Estimated by a model fitted to DFT

- Fm-3m InTe(100) on P4/mmm MnPt(110): ML-r2SCAN+rVV10 ideal work of separation (W_sep) 1.77 J/m2
- Li(110) (Im-3m)/V3Sb(100) (Pm-3n) interface: ML-r2SCAN+rVV10 ideal work of separation (W_sep) 1.87 J/m2